Estimated by a model fitted to DFT

Crystal; Symmetry; System; Theory; Remark; Result
monoclinic ZrO2; -; Zr vacancy beside a Sn_Zr substitution; ML-predicted HSE06; shallow levels aren't counted; transition level above valence band (-2/-4) 2.03 eV
monoclinic HfO2; -; B_Hf substitutional defect paired with the Ca_Hf substitutional defect at nearest-neighbour distance; estimated HSE06; shallow levels aren't counted; (0/-1) level measured from the valence band maximum 0.93 eV
α-quartz SiO2; P3221; complex of a Ba_Si substitution and carbon at a silicon site; ML-estimated HSE06; shallow levels aren't counted; E(+2/+1) − E_VBM 0.61 eV
HfSiO4; I41/amd; Cu on Si's site next to Ta on Si's site; ML-HSE06; shallow levels aren't counted; +2/+1 ionization level above the VBM 0.19 eV
alpha-Al2O3; R-3c; nearest-neighbor pair of a Be atom at an interstitial site and La substituting for Al; ML-HSE06; shallow levels aren't counted; 0/-1 ionization level above the VBM 8.04 eV
4H-SiC; -; As_C-B_C pair; ML-HSE06; shallow levels aren't counted; ε(+1/0) above the valence band maximum 0.44 eV
zinc-blende GaP; F-43m; F on P's site next to a vacancy of P; ML-HSE06; shallow levels aren't counted; thermodynamic +2/+1 level above the valence band 0.43 eV
β-Ga2O3; -; In atom occupying a Ga site paired with Re replacing a Ga atom; estimated HSE06; shallow levels aren't counted; (+2/+1) level measured from the valence band maximum 2.48 eV
α-BeO; -; Br_O-Fe_i pair; ML-predicted HSE06; shallow levels aren't counted; energy of the +4/+3 transition above the valence band top 1.04 eV
crystalline InGaZnO4, with Ga and Zn ordered in rows; -; Be atom occupying an In site paired with a W atom occupying an In site; ML-estimated HSE06; shallow levels aren't counted; transition level above valence band (+2/+1) 2.45 eV
wurtzite GaN; -; Be_i-H_i pair; ML-predicted HSE06; shallow levels aren't counted; +3/+1 charge-state transition energy above the VBM 1.44 eV
zinc-blende ZnSe; -; substitutional C on the Zn site adjacent to Mn substituting for Zn; ML-predicted HSE06; shallow levels aren't counted; transition level above valence band (+1/0) 1.41 eV